All values below are estimates from a machine-learned model of what the named method would give, not calculations or measurements. Some random noise has been added.

Q: What is the ML-estimated HSE06 complex binding energy (positive = bound) for neutral defects for a complex of Si substituting for O and vanadium substituting for Sc in cubic scandia? A: 4.7 eV.
For a system consisting of Ni(111) deposited over F at an areal density of 8.6 nm^-2 on Ta-terminated TaN(0001) (ε-TaN structure) (remark: not checked against measurements), the ML-estimated r²SCAN relaxed adhesion energy (work per area to split the interface, minimized over which surface keeps the impurity) is 0.6 J/m^2.
We report the ML-estimated HSE06 binding energy (positive if bound) for neutral pair from neutral constituents for Ca_Si-Fe_i in silicon-I as about 2.5 eV.
When Sb(0001) on NiSi(111) (MnP type) with a sheet density of 7.0e14 S atoms per cm² where the two meet (remark: this method has passed no lab check, and failed one on pairs that react) is treated with ML-estimated r2SCAN+rVV10, the relaxed work of separation (cost per unit area of detaching the film, with the impurity on the more favourable face) is 0.44 J/m^2.
The entry for the beryllium–niobium complex (Be_Ca–Nbᵢ) in cubic CaF₂ records the ML-estimated HSE06 binding energy of the complex (neutral pair from neutral constituents, isolated defects minus complex) as 2.5 eV.
For reference, the ML-estimated r²SCAN dopant segregation energy (positive if the dopant prefers the semiconductor interior to every interface site) for a single In atom replacing Ge at the Ge(111) face beneath a layer of Cr₃Ge (A15) (remark: an idealized interface) is -0.4 eV.
The value we adopt for the ML-estimated HSE06 defect-defect binding energy of the nearest-neighbour configuration of the Cl-on-Se substitution and the O_Se substitutional defect in single-layer MoSe₂ (remark: all defects neutral) is 0.39 eV.
If you need the interface segregation energy (referenced to the dopant inside the semiconductor, negative if the best interface site attracts it) for the PdGa₅/Si(001) heterointerface hosting the Cr interstitial (remark: an idealized interface), ML-estimated r²SCAN gives about -1.2 eV.
Based on ML-estimated HSE06, the defect binding energy (pair and separate parts all uncharged, positive means bound) for one F atom in place of a host S atom immediately neighbouring a single Cl adatom in single-layer WS₂ is estimated at 1.9 eV.
Based on ML-estimated r²SCAN, the relaxed work of separation for the Mo(110)/ScPO₄(100) (zircon type) stack with 3.9 atoms/nm² of O between the layers (remark: not checked against measurements) is estimated at about 0.8 J/m^2.
In the case of the Sb(0001)-on-ZnO(10-10) (wurtzite type) interface carrying 11.9 Zr atoms per square nanometre (remark: this method failed a lab check: a work of adhesion's change between two substrates), the interfacial work of separation from ML-estimated r2SCAN+rVV10 is 2.2 J/m^2.
Within the ML-estimated HSE06 approximation, the pairing energy for neutral pair from neutral constituents (positive means attraction) for the Bi-vacancy pair (Bi_O–v_O) in rutile titanium(IV) oxide takes the value 2.74 eV.
We report the ML-estimated HSE06 binding energy Eb (isolated defects minus complex) for neutral pair from neutral constituents for the (Br_Si–Cl_i) defect complex in Si as about 2.8 eV.
Within ML-estimated HSE06, the Eb (positive = bound) for neutral defects for Mg on Ge's site next to Ni on Si's site in zinc-blende SiGe (F-43m, an ordered alloy) comes to 1.4 eV.
